Estimates, from a fitted model

# ML-estimated band gap [electron volts]; ML-estimated coefficient of thermal conductivity [W/(m K)]
Cs4Cu3Sn9S17: 1.38, 0.63
CuS2Cl: 2.06, 1.9
Zr0.7Ti0.3SnSe3: 0.83, 0.79
Bi4PbS7: 0.90, 0.78
K1.8Cs0.2S: 2.57, 1.8
AgNiClF (P4/nmm): 2.38, 3.7
Ni0.97Ga1.98As3.97Sn0.03: 0.71, 9
LiEu4C3Br3N6: 2.41, 2.5
CaV2S2: 0.44, 5.3
LiAs0.48Sb0.52S2: 1.65, 1.3
Sr2TaLaS6: 1.77, 0.9
CsCa0.94Tm0.06Cl3: 7.88, 1.1
Co0.5Zn0.5GeN2: 2.51, 13
Cs1.88K0.12TiBr6 (Fm-3m): 1.74, 0.46
In7Al0.8Ga0.2Sb8: 0.40, 4.3
CsEr2Ag3Se5: 1.79, 0.56
Cs2ZrCl4Br2: 4.05, 0.56
Sn0.98In0.02Se2: 1.15, 4.7
CdMoH2S5: 2.33, 1.8
Cr2Cd4Hg3Se10: 1.15, 0.71
GdOBr0.12I0.88 (P4/nmm): 4.51, 2.3
Sn0.99In0.02Ga0.02Te0.3S0.7: 0.83, 0.66
BaTeMo1.88Cr0.12O9: 2.59, 1.3
K2Cu0.8Cd0.2Br4: 1.72, 0.77
Sn2SbS1.17Se0.83I3: 1.56, 0.46
CoBr3 (P321): 1.77, 1.2
Ho2MnSi0.6Sn0.4Se4: 1.39, 1.0
BiSeBr0.4Cl0.6: 1.49, 0.69
CuGa0.52Cr0.48O2: 2.95, 4.2
Gd2Pb2Se5: 0.92, 0.9
Sb4S9: 1.70, 1.9
Tl2EuGeTe5 (P21/c): 0.74, 0.44